Within ML-r2SCAN, a-Si<sub>63</sub>N<sub>37</sub> (mass density 2.607 g cm⁻³) (remark: a learned potential made the glass) is found to have a zero-frequency dielectric constant of 13.

a-Mg<sub>42</sub>As<sub>31</sub>Se<sub>27</sub> was studied in ML-r2SCAN (remark: a learned potential made the glass), where its zero-frequency dielectric constant equals 12.

Within ML-r2SCAN, amorphous 87.6TeO<sub>2</sub>-12.4Al<sub>2</sub>O<sub>3</sub> (mol%) (remark: a learned potential made the glass) is found to have a zero-frequency dielectric constant of 17.

amorphous 48B<sub>2</sub>O<sub>3</sub>-28La<sub>2</sub>O<sub>3</sub>-24Nb<sub>2</sub>O<sub>5</sub> (mol%) was studied in ML-r2SCAN (remark: a learned potential made the glass), where its zero-frequency dielectric constant equals 14.

amorphous 67.4TiO<sub>2</sub>-16.3Nb<sub>2</sub>O<sub>5</sub>-16.3ZnO (mol%) was studied in ML-r2SCAN (remark: a learned potential made the glass), where its zero-frequency dielectric constant equals 28.

amorphous Mg39Si38Ni23 oxide was studied in ML-r2SCAN (remark: a learned potential made the glass), where its zero-frequency dielectric constant equals 8.

Within ML-r2SCAN, amorphous 36.1Y<sub>2</sub>O<sub>3</sub>-42.2ZrO<sub>2</sub>-21.8HfO<sub>2</sub> (mol%) (remark: a learned potential made the glass) is found to have a zero-frequency dielectric constant of 21.

Within ML-r2SCAN, a-La<sub>0.52</sub>Zr<sub>0.48</sub>O<sub>0.696</sub>N<sub>0.696</sub> (remark: a learned potential made the glass) is found to have a zero-frequency dielectric constant of 28.

a-Pb<sub>0.55</sub>La<sub>0.45</sub>O<sub>0.718</sub>N<sub>0.338</sub> was studied in ML-r2SCAN (remark: a learned potential made the glass), where its zero-frequency dielectric constant equals 22.

Within ML-r2SCAN, amorphous Si40Ge4Se53Te3 (remark: a learned potential made the glass) is found to have a zero-frequency dielectric constant of 8.

amorphous Ge43Ga22Ti20Te15 oxide was studied in ML-r2SCAN (remark: a learned potential made the glass), where its zero-frequency dielectric constant equals 11.

Within ML-r2SCAN, amorphous Sb16As73Ga11 (remark: a learned potential made the glass) is found to have a zero-frequency dielectric constant of 23.

amorphous 50.8Al<sub>2</sub>O<sub>3</sub>-43.8HfO<sub>2</sub>-5.5Y<sub>2</sub>O<sub>3</sub> (mol%) was studied in ML-r2SCAN (remark: a learned potential made the glass), where its zero-frequency dielectric constant equals 12.

Within ML-r2SCAN, amorphous 28.3Al<sub>2</sub>O<sub>3</sub>-46.1ZrO<sub>2</sub>-22.4HfO<sub>2</sub>-3.3Y<sub>2</sub>O<sub>3</sub> (mol%) (remark: a learned potential made the glass) is found to have a zero-frequency dielectric constant of 16.

a-Si<sub>31</sub>Se<sub>50</sub>Ta<sub>19</sub> was studied in ML-r2SCAN (remark: a learned potential made the glass), where its zero-frequency dielectric constant equals 10.

a-Al<sub>0.41</sub>Hf<sub>0.33</sub>Si<sub>0.13</sub>La<sub>0.13</sub>O<sub>1.323</sub>N<sub>0.271</sub> was studied in ML-r2SCAN (remark: a learned potential made the glass), where its zero-frequency dielectric constant equals 14.